Estimates only: a machine-learned model predicted what each named method would give, and no value below is a calculation or measurement. Some random noise has been added.

With the estimated HSE06 functional, the total binding energy (fully separated minus clustered, neutral charge states throughout) for a dopant-vacancy complex of composition B2SV in diamond cubic Si (Fd-3m) works out to about 4.29 eV.
Estimated HSE06 | a defect pair of an Au interstitial defect and a Ba dopant on a Ge site (Au_i–Ba_Ge) in zinc-blende Si0.5Ge0.5 (an ordered alloy) | binding energy (positive if they attract) (between neutral defects) | about 2.40 eV
Modelling the complex formed by substitutional Cd and interstitial Zr (Cd_{Si}–Zrᵢ) in silicon (Si) with estimated HSE06, one finds that the binding energy (neutral pair from neutral constituents, > 0 is attractive) is 2.2 eV.
Entry for the (Ru_Si–Ta_i) defect complex in zinc blende Si0.5Ge0.5 (alloy with ordered site occupancy): estimated HSE06 association energy for neutral pair from neutral constituents (> 0 is attractive) = about 1.96 eV.
Entry for N(i)-W(Si) in zinc-blende Si0.5Ge0.5 (F-43m, ordered alloy structure): estimated HSE06 binding energy (positive if they attract) (between neutral defects) = 2.1 eV.
We report the estimated HSE06 binding energy Eb for neutral pair from neutral constituents (positive = bound) for a pair made of a Li-on-Si substitution and the W interstitial (Li_Si–W_i) in zinc-blende SiGe (chemically ordered alloy) as about 2.05 eV.
The estimated HSE06 result for the pairing energy for neutral defects (> 0 is attractive) of a Fe–vacancy defect pair (Fe_Ge–V_Ge) in zincblende SiGe (alloy with ordered site occupancy) is 0.10 eV.
Result for a Ca_Si-Nᵢ pair in Si-I, estimated HSE06 level, binding energy (positive if they attract) (between neutral defects): 2.1 eV.
